| formula | space group | theory | result |
|---|---|---|---|
| trigonal ThScCu2Sn2 | #164 | ML-r2SCAN | lowest volume plasmon energy E_p 13.7 eV |
| tetragonal Pt5CdP | #123 | ML-r2SCAN | interband ε_2 at 1 eV 35.4 |